| formula | space group | method | result |
|---|---|---|---|
| Sc3InN2 | P6_3/mmc | ML-r2SCAN | average linear thermal expansivity at T = 300 K 8.9 ppm/°C |
| Si5SnBi3Ru3 | P3_221 | ML-r2SCAN | average linear thermal expansivity at T = 300 K 8.4 ppm/°C |
| Sc3MgN | P21/m | ML-r2SCAN, quasi-harmonic to first order | r2SCAN-calculated average linear thermal expansivity at T = 300 K 10.2 ppm/°C |
| Zr5NiSb3 | P6_3/mcm | ML-r2SCAN | average linear thermal expansivity at T = 300 K 9.7 ppm/°C |
| Lu3Bi3Sb4 | I-43d | ML-r2SCAN, quasi-harmonic to first order | r2SCAN-calculated average linear thermal expansivity at T = 300 K 16.1 ppm/°C |
| Cs2Mn2Se3 | P2_13 | ML-r2SCAN, quasi-harmonic to first order | r2SCAN-calculated average linear thermal expansivity at T = 300 K 21.2 ppm/°C |
| Bi2Te2Se | R-3m | ML-r2SCAN+rVV10 | average linear thermal expansivity at T = 300 K 13.5 ppm/°C |
| Mn6W2Ge | P4/mmm | ML-r2SCAN, quasi-harmonic to first order | r2SCAN-calculated average linear thermal expansivity at T = 300 K 11.3 ppm/°C |
| Al2Cu2CN | P2/m | ML-r2SCAN, quasi-harmonic to first order | r2SCAN-calculated average linear thermal expansivity at T = 300 K 7.8 ppm/°C |
| BNO4 | Pbcm | ML-r2SCAN, quasi-harmonic to first order | r2SCAN-calculated average linear thermal expansivity at T = 300 K 23.2 ppm/°C |
| ZrCo4C4 | Ccc2 | ML-r2SCAN, quasi-harmonic to first order | r2SCAN-calculated average linear thermal expansivity at T = 300 K 6.9 ppm/°C |
| Ta3Te | P2_1/m | ML-r2SCAN, quasi-harmonic to first order | r2SCAN-calculated average linear thermal expansivity at T = 300 K 9.6 ppm/°C |